Q: What does ML-r²SCAN give for K2PdAs2 (space group Cmcm) (at 300 K)?
A: The isotopically pure lattice thermal conductivity is 0.82 W/(m K).

Task: estimate the ML-r2SCAN+rVV10 result for Ba3P2 (space group C2/m) (temp. 300 K).
Answer: isotopically pure lattice thermal conductivity 0.96 W/(m K)

Task: estimate the ML-r2SCAN+U result for MgV2O6 (space group Pbcn) (at 300 K).
Answer: isotopically pure lattice thermal conductivity 4.9 W/(m K)

Q: What does ML-r²SCAN give for triclinic RbNbO3 (temp. 300 K)?
A: The isotopically pure lattice thermal conductivity is 1.12 W/(m K).

Task: estimate the ML-r2SCAN+rVV10 result for SrCdZn2Te4 (space group I-4) (temperature: 300).
Answer: mean lattice thermal conductivity with one isotope of each element at 300 K by the Boltzmann equation in r2SCAN 0.78 W/(m K)

Task: estimate the ML-r²SCAN result for CaYZnSbTe2 (space group R-3m) (temperature: 300).
Answer: mean lattice thermal conductivity with one isotope of each element at 300 K by the Boltzmann equation in r2SCAN 2.98 W/(m K)

Q: What does ML-r²SCAN give for C12H12O3S (space group P-1) (temp. 300 K)?
A: The isotopically pure lattice thermal conductivity is 1.50 W/(m K).

Task: estimate the ML-r²SCAN result for ZnAl3SnN5 (space group P21) (temperature: 300).
Answer: mean lattice thermal conductivity with one isotope of each element at 300 K by the Boltzmann equation in r2SCAN 54 W/(m K)

Q: What does ML-r²SCAN give for CsLaTa2O7 (space group P4/mmm)?
A: The mean lattice thermal conductivity with one isotope of each element at 300 K by the Boltzmann equation in r2SCAN is 4.0 W/(m K).

Task: estimate the ML-r2SCAN+rVV10 result for CeOF2 (space group P63/mmc).
Answer: mean lattice thermal conductivity with one isotope of each element at 300 K by the Boltzmann equation in r2SCAN 5.0 W/(m K)

Task: estimate the ML-r2SCAN+rVV10 result for KNa3LiSn9Ir (space group P63mc) (temperature: 300).
Answer: mean lattice thermal conductivity with one isotope of each element at 300 K by the Boltzmann equation in r2SCAN 0.62 W/(m K)

Task: estimate the ML-r²SCAN result for MgO2 (space group Pa-3) (temp. 300 K).
Answer: isotopically pure lattice thermal conductivity 42 W/(m K)

Task: estimate the ML-r²SCAN result for MgSnP2 (space group Pna21) (temp. 300 K).
Answer: isotopically pure lattice thermal conductivity 18.2 W/(m K)

Task: estimate the ML-r²SCAN result for AgIn(SO4)2 (space group C2/m) (temp. 300 K).
Answer: isotopically pure lattice thermal conductivity 1.06 W/(m K)

Task: estimate the ML-r²SCAN result for Tm2Mn(SO4)2(SeO3)2 (space group P-1) (at 300 K).
Answer: isotopically pure lattice thermal conductivity 1.53 W/(m K)

Task: estimate the ML-r2SCAN+rVV10 result for KLaS4 (space group P4/nbm) (at 300 K).
Answer: isotopically pure lattice thermal conductivity 2.68 W/(m K)